At the ML-r2SCAN+rVV10 level, Ge21Mo3H17NO10 [Imm2] shows an effective mass of holes of 4 m_e.

According to ML-r2SCAN+rVV10, ordered Mg<sub>0.25</sub>Cd<sub>0.75</sub>S [P-43m] has an effective mass of holes of 1.1 m_e.

According to ML-r²SCAN, Cu<sub>2</sub>BeSiSe<sub>4</sub> [Pmn2<sub>1</sub>] has an effective mass of holes of 0.6 m_e.

According to ML-r2SCAN+rVV10, BaCeGe<sub>2</sub>S<sub>2</sub>O<sub>12</sub> [P2<sub>1</sub>/c] has an effective mass of holes of 48 m_e.

At the ML-r²SCAN level, Pb<sub>4</sub>Sn<sub>2</sub>Sb<sub>2</sub>O<sub>13</sub> [C222<sub>1</sub>] shows an effective mass of holes of 2.4 m_e.

According to ML-r2SCAN+rVV10, NaSnScTe<sub>3</sub> [Fdd2] has an effective mass of holes of 0.4 m_e.

At the ML-r²SCAN level, Ca<sub>2</sub>AcTaN<sub>4</sub> [Pmn2<sub>1</sub>] shows an effective mass of holes of 1.9 m_e.

At the ML-r²SCAN level, SeAl<sub>2</sub>O<sub>6</sub> [Ibam] shows an effective mass of holes of 2.5 m_e.